Estimated by a model fitted to DFT

{"compound": "HfO2", "space_group": "Pca21", "system": "P_Hf-Ti_Hf complex", "method": "estimated HSE06", "remark": "shallow levels aren't counted", "transition level below conduction band (+2/+1) [eV]": 5.53}
{"compound": "4H-SiC", "system": "Cr_int in charge state +3", "method": "ML-r2SCAN", "migration enthalpy [eV]": 3.12}